Within ML-r²SCAN, largely disordered MgAu on a-HfO2 (remark: a learned potential made the glass; this method failed a lab check) is found to have an effective work function of the metal on the dielectric of 3.63 eV.
largely disordered AlZn on a-Al2O3 was studied in ML-r²SCAN (remark: a learned potential made the glass; this method failed a lab check), where its effective work function of the metal on the dielectric equals 3.70 eV.